ML-DFT (r2SCAN) predicts that Cu2Au4Al3 in C2/c has a Young's modulus of 92 GPa.

ML-hybrid DFT (HSE06) predicts that orthorhombic Mn2P12W in Pbcn has an estimated band gap with SOC of 0.50 eV.

ML-DFT (r2SCAN) predicts that LaSiBO5 in P31 has an intensity of the strongest IR band of 1189 km/mol.

ML-DFT (r2SCAN) gives triclinic Ca2DyNbO8Si in P-1 (remark: 4f levels left out) an estimated direct band gap deformation potential ∂E_g,dir/∂ln V of -1.61 eV.